Within ML-r2SCAN+rVV10 with HSE06 band edges, Sr2NI(0001) (R-3m) covered by MoO3(100) (Pnma), coincidence cell 2 is found to have a barrier height for holes going from the film to the substrate of -2.15 eV.

Within ML-r2SCAN+rVV10 with HSE06 band edges, Si3Ge(110) (P-4m2) [diamond structure (100)] covered by PbClF(001) (P4/nmm) is found to have a barrier height for holes going from the film to the substrate of -3.12 eV.

Within ML-r2SCAN+rVV10 with HSE06 band edges, MgB9N(0001) (R-3m) covered by C(110) (Fd-3m) is found to have a barrier height for holes going from the film to the substrate of 0.01 eV.

Within ML-r2SCAN+rVV10 with HSE06 band edges, P-4m2 InGaSb2(001) [zincblende (100)] on R-3m CaCN2(11-20), fit 2 is found to have a barrier height for holes going from the film to the substrate of 2.32 eV.

Within ML-r2SCAN+rVV10 with HSE06 band edges, YF3(010) (Pnma) covered by ZnS(110) (F-43m), coincidence cell 2 is found to have a barrier height for holes going from the film to the substrate of 4.52 eV.

Within ML-r2SCAN+rVV10 with HSE06 band edges, HfZrO4(001) (P21) [ferroelectric hafnia (100)] covered by CaPtO3(110) (Cmcm) is found to have a barrier height for holes going from the film to the substrate of 1.63 eV.

Ge(110) (Fd-3m) covered by RbO(011) (Immm), coincidence cell 2 was studied in ML-r2SCAN+rVV10 with HSE06 band edges, where its barrier height for holes going from the film to the substrate equals -0.86 eV.

Within ML-r2SCAN+rVV10 with HSE06 band edges, R-3m Bi2Te2S(0001) on F-43m CdSe(110) is found to have a barrier height for holes going from the film to the substrate of 0.51 eV.

CuGaSe2(101) (I-42d) covered by SrSb2O6(10-11) (P-31m) was studied in ML-r2SCAN+rVV10 with HSE06 band edges, where its barrier height for holes going from the film to the substrate equals -3.42 eV.

Within ML-r2SCAN+rVV10 with HSE06 band edges, PbS(100) (Fm-3m) covered by Sr3V2O8(01-12) (R-3m) is found to have a barrier height for holes going from the film to the substrate of -3.44 eV.

TlSbTe2(10-14) (R-3m) covered by Te(10-10) (P3121) was studied in ML-r2SCAN+rVV10 with HSE06 band edges, where its barrier height for holes going from the film to the substrate equals -0.18 eV.

Ca3V2O8(100) (C2/m) covered by SrO(100) (Fm-3m) was studied in ML-r2SCAN+rVV10 with HSE06 band edges, where its barrier height for holes going from the film to the substrate equals 1.79 eV.